{"compound": "SnP", "space_group": "#119", "method": "ML-r²SCAN, from the Fermi surface", "mean plasma frequency [eV]": 7.4}
{"compound": "CaCo2ZnGe2", "space_group": "P-3m1", "method": "ML-r²SCAN", "plasma frequency [eV]": 3.5}
{"compound": "Hg2GeBi4", "space_group": "#6", "method": "ML-r²SCAN+rVV10", "plasma frequency [eV]": 4.0}
{"compound": "AgZnSr4", "space_group": "#15", "method": "ML-r²SCAN", "plasma frequency [eV]": 2.4}
{"compound": "IrInSc2Se8", "space_group": "#65", "method": "ML-r²SCAN", "plasma frequency [eV]": 2.4}
{"compound": "PtPd16Co2Zn3", "space_group": "#63", "method": "ML-r²SCAN", "plasma frequency [eV]": 4.0}
{"compound": "GaIrTi", "space_group": "#189", "method": "ML-r²SCAN", "plasma frequency [eV]": 1.7}
{"compound": "La5Cu4As4Se4", "space_group": "Immm", "method": "ML-r²SCAN", "plasma frequency [eV]": 2.3}
{"compound": "GaHg3Gd6", "space_group": "#11", "method": "ML-r²SCAN, from the Fermi surface", "mean plasma frequency [eV]": 1.6}
{"compound": "Zr10Ti10N10O3", "space_group": "P1", "method": "ML-r²SCAN", "plasma frequency [eV]": 2.6}
{"compound": "MnMo3", "space_group": "#223", "method": "ML-r²SCAN", "plasma frequency [eV]": 3.1}
{"compound": "NiHf6As2", "space_group": "#189", "method": "ML-r²SCAN", "plasma frequency [eV]": 3.5}
{"compound": "PdAgGa5Sc", "space_group": "#123", "method": "ML-r²SCAN", "plasma frequency [eV]": 5.3}
{"compound": "Ca3Hf4Zr5P12", "space_group": "Cmcm", "method": "ML-r²SCAN", "plasma frequency [eV]": 2.8}
{"compound": "AuTi4C2S", "space_group": "#187", "method": "ML-r²SCAN", "plasma frequency [eV]": 3.0}
{"compound": "CoMo2V", "space_group": "#123", "method": "ML-r²SCAN", "plasma frequency [eV]": 5.1}
{"compound": "Sn8NiCa4P8", "space_group": "#166", "method": "ML-r²SCAN, from the Fermi surface", "mean plasma frequency [eV]": 1.7}
{"compound": "NiTa4Ti5", "space_group": "#12", "method": "ML-r²SCAN", "plasma frequency [eV]": 3.1}
{"compound": "AlMnSr2Te5", "space_group": "#36", "method": "ML-r²SCAN+rVV10", "plasma frequency [eV]": 1.1}
{"compound": "In5Cr2Hf4", "space_group": "#10", "method": "ML-r²SCAN", "plasma frequency [eV]": 2.7}
{"compound": "HfRuMn", "space_group": "#109", "method": "ML-r²SCAN", "plasma frequency [eV]": 2.8}
{"compound": "Cu4Dy3Ge4", "space_group": "#71", "method": "ML-r²SCAN", "plasma frequency [eV]": 3.2}
{"compound": "GaHgCa2", "space_group": "#26", "method": "ML-r²SCAN", "plasma frequency [eV]": 3.2}
{"compound": "Zr2Hf3LaN6", "space_group": "#12", "method": "ML-r²SCAN", "plasma frequency [eV]": 5.3}